Within ML-r2SCAN+U, PtNb2O6 in Pbcn (at 300 K) is found to have a polycrystalline lattice thermal conductivity (100 nm grain size) of 3.88 W/mK.